Estimates, from a fitted model

Columns: ML-estimated Youngs modulus [GPa]; ML-estimated bulk modulus B [GPa]; ML-estimated thermal conductivity k [W m⁻¹ K⁻¹]; ML-estimated modulus of rigidity [GPa]
Gd1.5Lu0.5SrAl2O7: 258 177 2.99 110
Nb1.1Co1.9: 266 219 14.6 90
MgTe2Se5: 35.8 27.0 0.99 14
MoC0.9118N0.0282: 525 347 51 220
Nb0.98Ga0.0098Zr0.9702V0.04C2: 449 254 23.9 190
Ta2AlSi: 265 189 26.0 100
Ti2Mn3: 184 127 16.7 75
RbYb(WO4)2: 131 105 3.00 50